Formula & Space group & System & Functional & Remark & E(0/+1) - E$_{VBM}$ [eV] \\
\hline
Sr2AlSnP & P21/m & S on P's site & ML-r2SCAN+rVV10 with HSE06 band edges & further charges may be stable & 0.5 \\
BiRhSe & P213 & Br on Se's site & ML-DFT-HSE06 & further charges may be stable & 0.7 \\
NaMg2In12GaTe7Se9 & P-1 & Te on Mg's site & ML-DD-RSH-CAM & further charges may be stable & 0.6 \\
Bi$_2$O$_3$ (bismuth(III) oxide) & C2/m, #12 & S at the O position & ML-DFT-HSE06 & further charges may be stable & 0.8 \\
Mg6Pd5S15 & C2 & As on S's site & ML-DFT-HSE06 & further charges may be stable & 0.4 \\
TlPN$_2$ & I$\bar{4}$2d, #122 & Sn at the Tl position & ML-DFT-HSE06 & further charges may be stable & 2.2 \\
K2CdO2 & Pbcn & O vacancy & ML-DFT-HSE06 & further charges may be stable & 1.8 \\
BaZrS$_3$ (barium zirconium sulfide) & Pnma, #62 & La at the Ba position & ML-r2SCAN+rVV10 with HSE06 band edges & further charges may be stable & 1.8 \\